- Co4AuC2Ga (space group No. 187): ML-r2SCAN meta-GGA mean interband ε2 from 800 to 2500 nm 39.8
- BaSrErSb2F13 (space group C2): ML-r2SCAN+rVV10 (remark: 4f levels left out) estimated least direct gap slope with log volume 1.06 eV
- AsAlSnF6 (space group P312), at 300 K: ML-r2SCAN+U frequency below which heat is carried (50%) 68.2 cm-1
- Y6Co23 (space group Fm-3m): ML-r2SCAN meta-GGA interband ε2 (1 eV) 44.6
- TaHf14Zn (space group P4/mmm): ML-r2SCAN meta-GGA reflectance (650 nm) 61.8 %
- Ba2CdUS6 (space group C2/m): ML-r2SCAN+rVV10 shifted to the HSE06 gap refractive index at long wavelengths 2.57
- lanthanum scandium manganese selenide (La3Sc3MnSe10) (space group No. 55), neutral vacancy on the selenium sublattice, Se-rich: ML-r2SCAN+rVV10 unrelaxed formation energy 3.91 eV
- Yb-Al-Ga-Ag compound Yb4Al2Ga3Ag3 (space group No. 139): ML-r2SCAN meta-GGA width of hyperbolic range 0.000 eV
- In0.25Al0.75As0.625P0.375/AlAs heterostructure on a (110) In0.75Al0.25P substrate: ML-HSE06 + SOC estimated second layer's gap 1.90 eV
- Zr-Zn-Co-Ni compound ZrZn20Co2Ni12 (space group No. 1): ML-r2SCAN meta-GGA bulk over shear modulus 2.60
- Cs2MnSiTe4 (space group Fddd), at 300 K: ML-r2SCAN+rVV10 lattice thermal conductivity 0.40 W/(m K)
- manganese gallium arsenide (Mn5GaAs2) (space group No. 140): ML-r2SCAN meta-GGA interband ε2 (1.25 eV) 27.0